Machine-learning estimates, not calculations

| Compound | Theory | Remark | Work of separation [J/m²] |
|---|---|---|---|
| P6_3/mmc Ti2AlN (0001) on a Pm-3m HfRu (111) substrate | ML-predicted r2SCAN+rVV10 | - | 4.9 |
| P2_1/c Ca3WO6 (001) on a Fm-3m CaF2 (110) substrate | ML-predicted r2SCAN+rVV10 | - | 1.1 |
| I41md NbP(001) on Fm-3m NaBr(110) | ML-predicted r2SCAN+rVV10 | this method failed a lab check: work of separation | 0.81 |
| I-42d AgGaTe2 (101) on a Pm-3m Rb3AuO (110) substrate | ML-predicted r2SCAN+rVV10 | - | 0.48 |
| Fm-3m Pb(100) on Pm-3m HoTl(111) | ML-predicted r2SCAN+rVV10 | - | 1.48 |
| Pnma Nb2C(201) on P-3m1 SrMg2N2(0001) | ML-predicted r2SCAN+rVV10 | this method failed a lab check: work of separation | 2.6 |
| R-3m B13C2 (01-12) on a Pm-3m VIr3 (100) substrate | ML-predicted r2SCAN+rVV10 | - | 5.92 |
| Pm-3n Nb3Pt (111) on a P2_1/c Co2Al9 (101) substrate | ML-predicted r2SCAN+rVV10 | - | 4.29 |
| Ibam SiS2 (100) on a P6_3/mmc LiO (0001) substrate | ML-predicted r2SCAN+rVV10 | - | 0.23 |
| Cmc21 Si2N2O(110) on Fm-3m NaI(100) | ML-predicted r2SCAN+rVV10 | - | 0.56 |
| Fdd2 Au2O3(110) on R-3m RbNdSe2(0001) | ML-predicted r2SCAN+rVV10 | - | 0.96 |
| P6_3/mmc Zr (0001) on a Pnma SrIn2O4 (100) substrate | ML-predicted r2SCAN+rVV10 | this method failed a lab check: work of separation | 4.34 |
| Fm-3m Pd (100) on a Pm-3m HoTl (100) substrate | ML-predicted r2SCAN+rVV10 | - | 4.57 |
| Fm-3m Au (100) on a P6_3/mmc Na3Sb (0001) substrate | ML-predicted r2SCAN+rVV10 | this method failed a lab check: work of separation | 1.04 |
| R-3m CuGaO2 (01-12) on an Imma Zn2SnO4 (001) [spinel (100)] substrate | ML-predicted r2SCAN+rVV10 | - | 1.79 |
| P63/mmc Mg(0001) on P63/mmc Ti3SiC2(0001) | ML-predicted r2SCAN+rVV10 | - | 2.99 |
| Pm-3n Nb3Te (110) on a Fm-3m CaTe (100) substrate | ML-predicted r2SCAN+rVV10 | this method failed a lab check: work of separation | 1.45 |
| Imm2 Cu2GeTe3(010) on Pnma Ca2Si(011) | ML-predicted r2SCAN+rVV10 | this method failed a lab check: work of separation | 1.6 |
| P6_3/mmc Re (10-10) on a P6_3/mmc V2AlC (0001) substrate | ML-predicted r2SCAN+rVV10 | - | 5.71 |
| C2/m TiO(201) on Fm-3m Li2S(110) | ML-predicted r2SCAN+rVV10 | this method failed a lab check: work of separation | 1.02 |
| Amm2 BaTiO3 (010) on a F-43m InP (100) substrate | ML-predicted r2SCAN+rVV10 | - | 0.81 |
| P6/mmm TaB2 (0001) on a Pm-3m CuAu3 (111) substrate | ML-predicted r2SCAN+rVV10 | - | 3.89 |
| I4/m Nb5Se4 (110) on a R-3c Al2O3 (01-12) substrate | ML-predicted r2SCAN+rVV10 | this method failed a lab check: work of separation | 0.85 |
| Pnma PtSi (100) on a P6/mmm Li3N (10-10) substrate | ML-predicted r2SCAN+rVV10 | this method failed a lab check: work of separation | 2.49 |
| Pm-3m CuAu3(100) on I-42d CdSnAs2(100) | ML-predicted r2SCAN+rVV10 | this method failed a lab check: work of separation | 1.66 |
| Fm-3m Cu (111) on a C2/m TaTe2 (20-1) substrate | ML-predicted r2SCAN+rVV10 | - | 1.21 |
| Fm-3m Co2FeAl (111) on a F-43m GaP (111)A substrate | ML-predicted r2SCAN+rVV10 | this method failed a lab check: work of separation | 3.18 |
| F-43m LiAlSi (110) on a Fm-3m Mg2Sn (110) substrate | ML-predicted r2SCAN+rVV10 | - | 1.01 |
| Ir(001) on Si-ended Mo5Si3(110) (W5Si3 structure) | ML-predicted r2SCAN+rVV10 | this method has passed no lab check, and failed one on pairs that react | 4.83 |
| Fm-3m Fe3Si (111) on a Fm-3m K2PtCl6 (111) substrate | ML-predicted r2SCAN+rVV10 | this method failed a lab check: work of separation | 1.44 |
| Cmcm Y3Ge4(001) on P-4m2 HgCdTe2(100) [zincblende (110)] | ML-predicted r2SCAN+rVV10 | this method failed a lab check: work of separation | 1.15 |
| Cmc2_1 MoP2 (010) on a P4mm PbTiO3 (100) substrate | ML-predicted r2SCAN+rVV10 | this method failed a lab check: work of separation | 0.52 |